| compound | method | remark | density [g/cm³] |
|---|---|---|---|
| amorphous Co78B22 | ML-DFT (r2SCAN) | a learned potential made the glass | 8.35 |
| amorphous Y86La14 oxynitride with 73% N | ML-r2SCAN+rVV10 | a learned potential made the glass | 5.18 |
| a-Si19.9Al13.2Mg3.7O63.2 | ML-r2SCAN+rVV10 | a learned potential made the glass | 2.57 |
| a-Si14.9Y12.8Zr7.8O64.5 | ML-r2SCAN+rVV10 | a learned potential made the glass | 4.16 |
| a-Hf29.1B5.1O65.8 | ML-r2SCAN+rVV10 | a learned potential made the glass | 8.68 |
| tungsten-nickel-copper metallic glass (59 at.% W, 22 at.% Ni and 19 at.% Cu) | ML-DFT (r2SCAN) | a learned potential made the glass | 15.80 |
| amorphous Hf95Ta5 oxynitride with 50% N | ML-r2SCAN+rVV10 | a learned potential made the glass | 10.12 |
| amorphous Ni58Al42 oxynitride with 50% N | ML-r2SCAN+rVV10 | a learned potential made the glass | 4.42 |
| amorphous Y81Fe19 oxynitride with 50% N | ML-r2SCAN+rVV10 | a learned potential made the glass | 5.09 |
| amorphous Al71B22Fe7 oxide | ML-r2SCAN+rVV10 | a learned potential made the glass | 3.07 |
| a-Pb27.7Ta11Te2O59.3 | ML-r2SCAN+rVV10 | a learned potential made the glass | 8.12 |
| a-Ta22Ti7.7O70.3 | ML-r2SCAN+rVV10 | a learned potential made the glass | 6.80 |
| a-Sn19.8In12Ge3.5O64.7 | ML-r2SCAN+rVV10 | a learned potential made the glass | 6.51 |
| amorphous Mg67Zn24Se9 oxide | ML-r2SCAN+rVV10 | a learned potential made the glass | 3.83 |
| a-Zn29.9Sc16.1O54 | ML-r2SCAN+rVV10 | a learned potential made the glass | 4.88 |
| amorphous Sb16In12Hf15Nb57 | ML-r2SCAN+rVV10 | a learned potential made the glass | 9.07 |